These calculated values have been blurred a little, so none is exact.

The electron barrier for the PdCoO2/AlGaN2(000-1) contact (remark: this method failed its lab check), according to approximate r²SCAN with HSE06 band edges, is about 2.81 eV.
If you need the electron barrier for γ′-Cu3Al(100)/cubic ZnSe(110) (remark: this method failed a lab check: a barrier's change between two metals on one substrate), approximate r²SCAN+rVV10 with HSE06 band edges gives 0.75 eV.
Using approximate r²SCAN+rVV10 with HSE06 band edges, we find that the electron barrier for tetragonal Nb5Se4(110)/trigonal BaMg2Bi2(0001) (remark: this method failed a lab check: a barrier's change between two metals on one substrate) is about 0.76 eV.
If you need the electron barrier for the Mo5Si3/Si(111) contact, with interfacial Be (remark: this method failed its lab check), approximate r²SCAN with HSE06 band edges gives 0.5 eV.
Using approximate r²SCAN+rVV10 with HSE06 band edges, we find that the electron barrier for L10 NbIr(100)/cubic GaP(110) (remark: this method failed a lab check: a barrier's change between two metals on one substrate) is about 0.47 eV.
In the case of cubic RuAl(110)/orthorhombic Sc2S3(001) (remark: this method failed a lab check: a barrier's change between two metals on one substrate), the electron barrier from approximate r²SCAN+rVV10 with HSE06 band edges is 0.52 eV.
Turning to monolayer GeS on Re(0001) (remark: the sheet didn't stay whole; this method failed a lab check: a barrier's change between two contacts, against spectra), the approximate r²SCAN+rVV10 with HSE06 band edges electron barrier amounts to 0.84 eV.
In approximate r²SCAN+rVV10 with HSE06 band edges, the electron barrier associated with P21/c MoO2(10-1) on F-43m AlAs(110) (remark: this method failed a lab check: a barrier's change between two metals on one substrate) is about 1.0 eV.
At the approximate r²SCAN with HSE06 band edges level, the electron barrier for the PdGe/AlGaSb2(110) contact (remark: this method failed a lab check: a barrier's change between two contacts on one III–V crystal; this method failed a lab check: a barrier's change between two nitrides or other such compounds on Si or Ge) is about 0.26 eV.
Next is the Rh3Se8/c-BN(001) contact (remark: this method failed its lab check), where approximate r²SCAN with HSE06 band edges puts the electron barrier at about 3.42 eV.
Result for monoclinic ZrTe3(10-1)/rhombohedral BiAlO3(11-20) (remark: this method failed a lab check: a barrier's change between two metals on one substrate), approximate r²SCAN+rVV10 with HSE06 band edges level, electron barrier: about 0.91 eV.
The electron barrier that approximate r²SCAN+rVV10 with HSE06 band edges assigns to MAX-phase Ti2AlN(0001)/orthorhombic Rb2S3(010) (remark: this method failed a lab check: a barrier's change between two metals on one substrate) is about 0.72 eV.
This section concerns the ScSn2/InP(100) contact (remark: this method failed its lab check), whose electron barrier in approximate r²SCAN with HSE06 band edges is 0.71 eV.
